Surrogate-model predictions

1. wurtzite AlN, nearest-neighbour configuration of Fe on the Al sublattice and the O interstitial: ML-estimated HSE06 binding energy with the Fermi level at the valence band's top 0.1 eV
2. 4H-SiC, Sc_Si-H_i pair: ML-predicted HSE06 pair binding energy (Sc_Si(-1) + H_i(-1) → Sc_Si–H_i(-2)) -0.02 eV
3. diamond-cubic Ge [Fd-3m], Cl substituting for Ge in the first coordination shell of F at an interstitial site: ML-estimated HSE06 equilibrium binding energy at mid-gap 1.45 eV
4. diamond cubic Si [Fd-3m], complex of the Na_i defect and substitutional Mg on the Si site at nearest-neighbour separation: ML-estimated HSE06 equilibrium binding energy at the valence band's top 0.42 eV
5. theta-Al2O3 [C2/m], nearest-neighbour configuration of the O vacancy and the Ta-on-Al substitution: ML-predicted HSE06 energy released by the reaction Ta_Al(+2) + v_O(+2) → Ta_Al–v_O(+4) -1.75 eV
6. monoclinic HfO2, nearest-neighbour pair of a single K interstitial and one C atom in place of a host O atom: surrogate HSE06 binding energy (positive if they attract) (C_O(-2) + K_i(+1) → C_O–K_i(-1)) 0.8 eV
7. monoclinic Ga2O3, nearest-neighbor pair of Sc replacing a Ga atom and As in place of one O atom: ML-predicted HSE06 binding energy associated with As_O(-1) + Sc_Ga(0) → As_O–Sc_Ga(-1) -0.25 eV
8. zinc-blende GaP, nearest-neighbour configuration of C on the P sublattice and substitutional In on the Ga site: ML-HSE06 binding energy of the complex formed via C_P(-1) + In_Ga(0) → C_P–In_Ga(-1) 0.09 eV